{"formula": "Cd4PtSb", "sg": "Immm, orthorhombic", "xc": "ML-r2SCAN", "estimated band gap [eV]": 0.00}
{"formula": "HfNb2Ni2", "sg": "Immm, orthorhombic", "xc": "ML-r2SCAN+rVV10", "estimated band gap [eV]": 0.00}